ML estimates for possibly hypothetical materials:

Q: What does ML-r2SCAN+rVV10 give for the (101) surface of Ga2SiSe [I-42d] (from the bulk band edges)?
A: The IP is 4.98 eV.

Task: estimate the ML-DFT-r2SCAN result for the neutral O vacancy (V(O)) in lithium scandium oxide [R-3m] (at the O-rich extreme).
Answer: ΔEf 7.25 eV